Approximate values: calculated results with some random noise added.

The solute-vacancy binding energy (positive if they attract) that approximate r²SCAN assigns to iridium-vacancy-assisted migration of iridium-site ruthenium in Ir (iridium) is -0.02 eV.
Q: What is the approximate r²SCAN solute-vacancy binding energy (positive if they attract) for gold-vacancy-assisted migration of gold-site copper in Au (gold)? A: 0.0 eV.
We consider aluminum-vacancy-assisted migration of aluminum-site rhenium in Al (aluminum) (remark: The lowest form has the vacancy as far from the guest as the definition allows, so they may repel, and be kept together only by the definition), for which the approximate r²SCAN solute-vacancy binding energy (positive if they attract) is about 0.0 eV.
For the solute-vacancy binding energy (positive if they attract) for Pt migration by the vacancy mechanism in Ir (Fm-3m, fcc, on Ir's site, paired with a vacancy of Ir), the approximate r²SCAN value is about 0.2 eV.
Based on approximate r²SCAN, the solute-vacancy binding energy (positive if they attract) for iridium-vacancy-assisted migration of iridium-site germanium in Ir (iridium) is estimated at about 0.35 eV.
Checked the approximate r²SCAN solute-vacancy binding energy (positive if they attract) for ruthenium-vacancy-assisted migration of ruthenium-site zirconium in Ru (ruthenium) and got about 0.50 eV.
Result for copper-vacancy-assisted migration of copper-site germanium in Cu (copper), approximate r²SCAN level, solute-vacancy binding energy (positive if they attract): about 0.10 eV.
For reference, the approximate r²SCAN solute-vacancy binding energy (positive if they attract) for titanium-vacancy-assisted migration of titanium-site zirconium in hcp titanium is 0.1 eV.
Method: approximate r²SCAN; property: solute-vacancy binding energy (positive if they attract); structure: Cu migration by the vacancy mechanism in Al (Fm-3m, fcc, on Al's site, paired with a vacancy of Al); value: about 0.0 eV.
The table lists the approximate r²SCAN solute-vacancy binding energy (positive if they attract) for In migration by the vacancy mechanism in Ti (P63/mmc, hcp, on Ti's site, paired with a vacancy of Ti) as about 0.08 eV.
